{"compound": "Ni₂P (dinickel phosphide)", "space_group": "Pnma", "method": "ML-r2SCAN", "bandwidth of hyperbolic dispersion [eV]": 0.000}
{"compound": "Ag₂HgCS₄", "space_group": "I-42m", "method": "ML-r²SCAN+rVV10", "electron effective mass in the ab plane [mₑ]": 0.191}